These calculated values have been blurred a little, so none is exact

## bixbyite In2O3, complex of an aluminum atom occupying an indium lattice site and a nitrogen atom occupying an oxygen lattice site
approximate HSE06 hybrid DFT results
remark: the host may rearrange around Al_In–N_O(+3)
E_bind for (Al_In–N_O)^+3 formed from Al_In^0 + N_O^+3 (energy cost of separating the pair): 0.97 eV

## c-BN, complex of an oxygen atom occupying a nitrogen lattice site and hydrogen in an interstitial position
approximate HSE06 hybrid DFT results
E_bind for Fermi level at the conduction band minimum (energy cost of separating the pair): 1.39 eV